## Cd2MgF6 [P321, trigonal]
ML-r2SCAN meta-GGA results
ZPE: 47.7 meV per atom

## Cs12H4SeS7 [Ibam, orthorhombic]
ML-r2SCAN+rVV10 results
ZPE: 37.3 meV per atom

## CaZn(SeO4)2 [R-3, rhombohedral]
ML-r2SCAN meta-GGA results
ZPE: 70.8 meV per atom

## ZnB4O7 [Cmcm]
ML-r2SCAN meta-GGA results
ZPE: 123 meV per atom

## scandium oxide chloride [Pmmn, orthorhombic]
ML-r2SCAN+U+rVV10 results
ZPE: 55.6 meV per atom

## Li8Y2TiO10 [C2/m, monoclinic]
ML-r2SCAN meta-GGA results
ZPE: 66.2 meV per atom

## VPaO4 [Pmm2]
ML-r2SCAN+U results
ZPE: 63.4 meV per atom

## Y5Sc5GaBSe8 [Cmm2, orthorhombic]
ML-r2SCAN meta-GGA results
ZPE: 32.1 meV per atom

## Pb2Cr3O8 [P-1, triclinic]
ML-r2SCAN+U results
ZPE: 66.1 meV per atom

## Ba5Ir2O10 [C222_1, orthorhombic]
ML-r2SCAN meta-GGA results
ZPE: 49.0 meV per atom

## NaAg(CO2)2 [Fdd2, orthorhombic]
ML-r2SCAN meta-GGA results
ZPE: 97 meV per atom

## K2TiOSe2 [C2/m, monoclinic]
ML-r2SCAN+rVV10 results
ZPE: 35.7 meV per atom